Surrogate-model predictions

* YF3(111) (β-YF3 type) with a Re(0001) overlayer: surrogate r2SCAN+rVV10 (remark: this method failed a lab check: a work of adhesion's change between two substrates) work of separation W_sep 0.66 J/m²
* CsCl-type TbZn(110)/cubic Fe(100) interface: surrogate r2SCAN+rVV10 work of separation W_sep 3.25 J/m²
* P-31m BaSb2O6(10-12) on I4/mmm Sr2TiO4(001): surrogate r2SCAN+rVV10 work of separation W_sep 1.19 J/m²
* P42/mnm Ti2N(111) on P-6m2 MoC(10-10): surrogate r2SCAN+rVV10 work of separation W_sep 5.25 J/m²
* face-centered cubic Ag(111)/rhombohedral MgPSe3(0001) interface: surrogate r2SCAN+rVV10 (remark: this method failed a lab check: work of separation) work of separation W_sep 0.58 J/m²
* cubic SrHg(110)/cubic SrTiO3(110) interface: surrogate r2SCAN+rVV10 (remark: this method failed a lab check: work of separation) work of separation W_sep 1.63 J/m²
* tetragonal Mo2B(001)/tetragonal VNi3(101) interface: surrogate r2SCAN+rVV10 work of separation W_sep 5.27 J/m²
* tetragonal Zr5Te4(100)/tetragonal YSi2(001) interface: surrogate r2SCAN+rVV10 work of separation W_sep 0.79 J/m²
* cubic Ir(111)/cubic ScPt(110) interface: surrogate r2SCAN+rVV10 work of separation W_sep 4.12 J/m²
* orthorhombic NaAlF4(010)/cubic ErNiSb(110) interface: surrogate r2SCAN+rVV10 work of separation W_sep 0.5 J/m²
* monoclinic HfSe3(001)/tetragonal CuAlS2(110) interface: surrogate r2SCAN+rVV10 work of separation W_sep 0.39 J/m²
* Pm-3m BaMoO3(100) on I4/mcm TiSb2(112): surrogate r2SCAN+rVV10 work of separation W_sep 1.66 J/m²